Machine-learned estimates follow: all values approximate what the named method would give, and none is a calculation or measurement. Some random noise has been added.

Density functional theory with ML-r2SCAN puts the segregation energy per atom (most stable interface position minus a position inside the semiconductor) for one Te atom in place of a host Ge atom at the plane of contact between Sr and Ge(111) (remark: an idealized interface) at -1.58 eV.
When N at an interstitial site and Zr occupying one Ge site side by side in SiGe (F-43m) is treated with ML-HSE06, the neutral-pair binding energy (positive when the pair is more stable than its separate neutral parts) is 2.8 eV.
With ML-r2SCAN, the segregation energy (negative when the best interface site is more stable than a site inside the semiconductor) for the Ti interstitial at the Si(001) face beneath a layer of GdSi2 (remark: an idealized interface) is about -2.6 eV.
ML-r2SCAN puts the work of separation (relaxed, with the impurity staying on whichever surface gives the lower energy) for the NiAl(110)/B-ended aluminium diboride-type YB2(0001) interface after the addition of H at a dose of 1.4e15 cm^-2 (remark: not checked against measurements) at 0.6 J/m².
ML-r2SCAN predicts the relaxed adhesion energy (work per area to split the interface, minimized over which surface keeps the impurity) for the NiAl(110)/N-ended Ta2N(-12-11) (ε-Fe2N structure) interface with 13.7 atoms/nm² of F (remark: not checked against measurements) to be 0.38 J/m2.
Density functional theory with ML-r2SCAN+rVV10 puts the work of separation (relaxed, with the impurity staying on whichever surface gives the lower energy) for an interface holding C impurities at 1.1e15 cm⁻² between Cu(111) and Li2SiO3(100) (lithium metasilicate structure) (remark: this method failed a lab check: a work of adhesion's change between two substrates) at about 0.34 J/m².
When Co at an interstitial site next to a single Nb atom replacing Sn in rutile SnO2 is treated with ML-HSE06, the binding energy (separated minus paired, all defects neutral) is about 0.1 eV.
As for an overlayer of Mo(110) on tetragonal zirconia-type HfO2(001) with P at a dose of 4.7e14 cm^-2 at the buried interface (remark: not checked against measurements), the relaxed work of separation (cost per unit area of detaching the film, with the impurity on the more favourable face) with ML-r2SCAN comes out at about 0.2 J/m².
For a film of Sn(100) on fluorite-type CaF2(111) with 6.1e14 B atoms per square centimetre at the interface (remark: this method failed a lab check: a work of adhesion's change between two substrates), ML-r2SCAN+rVV10 gives the work of separation (relaxed separated slabs minus the joined interface, per unit area, with the impurity on its preferred side) as 0.3 J/m2.
Based on ML-r2SCAN, the bulk-to-interface segregation energy for an extra Cr atom between lattice sites at the interface of HfOs on Si(110) (remark: an idealized interface) is estimated at -2.4 eV.
The pairing energy (isolated neutral defects minus neutral pair, positive if bound) for InGaAs2 with the Se-on-As substitution sitting right next to one Zr atom in an interstitial position, according to ML-HSE06, is 0.31 eV.
Within ML-HSE06, the defect-pair binding energy (all species neutral, positive for attraction) for an extra Al atom between lattice sites as a nearest neighbour of the Ta-on-Si substitution in SiGe, ordered as zinc blende (the real alloy is random) comes to 1.46 eV.
The ML-r2SCAN functional places the work of separation (relaxed separated slabs minus the joined interface, per unit area, with the impurity on its preferred side) for the Ag(001)/ζ-Fe2N-type W2C(111) boundary decorated with S impurities at 8.2e14 cm⁻² (remark: not checked against measurements) at 0.5 J/m².
The predicted binding energy (energy released when two neutral defects form a neutral pair) for a complex of a single As atom replacing W and the Sb-on-W substitution at nearest-neighbour separation in monolayer WSe2, using ML-HSE06, is 1.2 eV.
